Estimated by a model fitted to DFT

Calculations on Pm-3m AuZn(111) on Im-3m V(110) with estimated r²SCAN+rVV10 yield a work of separation (WoS) of 3.5 J m⁻².
With estimated r²SCAN+rVV10, we obtain for P-3m1 TiSe2(0001) on P6/mmm LaZn5(11-21) a work of separation (WoS) of 1.2 J m⁻².
With estimated r²SCAN+rVV10, we obtain for a film of Al3Sc(111) on PbWO4(101) (remark: this method failed a lab check: a work of adhesion's change between two substrates) an interfacial cleavage energy of 0.7 J m⁻².
Calculations on tetragonal FePd(101) deposited on orthorhombic W2C(101) with estimated r²SCAN+rVV10 yield a work of separation (WoS) of 3.8 J m⁻².
With estimated r²SCAN+rVV10, we obtain for cubic NiMnSb(100) deposited on hexagonal InN(10-10) (remark: this method failed a lab check: work of separation) a work of separation (WoS) of 2.2 J m⁻².
Calculations on tetragonal Ta5Si3(101) deposited on rhombohedral Fe2O3(01-12) with estimated r²SCAN+rVV10 (remark: this method failed a lab check: work of separation) yield a work of separation (WoS) of 2.7 J m⁻².
With estimated r²SCAN+rVV10, we obtain for monoclinic Ta2Te3(20-1) deposited on tetragonal CuInSe2(110) (remark: this method failed a lab check: work of separation) a work of separation (WoS) of 0.2 J m⁻².
Calculations on CuZn(110) on TiSi2(010) (C54 structure) with estimated r²SCAN+rVV10 (remark: this method has passed no lab check, and failed one on pairs that react) yield an interfacial cleavage energy of 2.6 J m⁻².